A fitted model's guesses for known or invented materials

When amorphous Zr73Ca27 is calculated with ML-r2SCAN (remark: a learned potential made the glass; the modulus is about 15% above a fully relaxed glass's), the E is 40.4 GPa.
We ran ML-r²SCAN+rVV10 on amorphous gallium-arsenic-tellurium (24 at.% Ga, 17 at.% As and 59 at.% Te) (remark: a learned potential made the glass) and found that its E is 24.0 GPa.
We ran ML-r²SCAN+rVV10 on amorphous ZTO (Zn:Sn = 86:14) (remark: a learned potential made the glass) and found that its E is 99 GPa.
We ran ML-r²SCAN+rVV10 on amorphous Si₁₆.₉B₁₆.₂Ge₂.₉O₆₄ (remark: a learned potential made the glass) and found that its E is 40.8 GPa.
When amorphous B₂₅.₈In₁₂.₉Zn₁.₆O₅₉.₇ is calculated with ML-r²SCAN+rVV10 (remark: a learned potential made the glass), the E is 73 GPa.
We ran ML-r²SCAN+rVV10 on amorphous Hf48Si28Zr24 oxide (remark: a learned potential made the glass) and found that its E is 117 GPa.
We ran ML-r²SCAN+rVV10 on amorphous germanium-antimony-selenium (14 at.% Ge, 50 at.% Sb and 36 at.% Se) (remark: a learned potential made the glass) and found that its E is 27.0 GPa.
When amorphous In₃₂.₆Si₄.₃Ge₁.₉O₆₁.₂ is calculated with ML-r²SCAN+rVV10 (remark: a learned potential made the glass), the E is 102 GPa.
When amorphous gallium-selenium (61 at.% Ga and 39 at.% Se) is calculated with ML-r²SCAN+rVV10 (remark: a learned potential made the glass), the E is 57 GPa.
We ran ML-r²SCAN+rVV10 on amorphous Hf₂₅.₈Ca₅Bi₅O₆₄.₂ (remark: a learned potential made the glass) and found that its E is 117 GPa.
We ran ML-r²SCAN+rVV10 on amorphous W₁₅.₂Zr₁₀.₉Al₂.₆O₇₁.₃ (remark: a learned potential made the glass) and found that its E is 58 GPa.
We ran ML-r²SCAN+rVV10 on amorphous Cu56Al44 oxide (remark: a learned potential made the glass) and found that its E is 106 GPa.